Estimates, from a fitted model

Columns: ML-estimated volume per atom [Å³/atom]; ML-estimated shear modulus [GPa]
Cl3 La1 O3 Sr3 (#62) = 21.1 30.0
Ag1 Cd1 K2 P3 Sr2 = 26.8 23.4
Ta2Tl3AgSe12 = 27.0 11.7
Lu1 O5 Pb2 (#55) = 13.64 54
Nb1 Nd1 S6 Sr2 = 23.3 31.1
ZnGe0.98Si0.02As2 = 22.5 40.8
Pd1 V2 = 14.05 66
TiPr3As5 = 22.4 46.7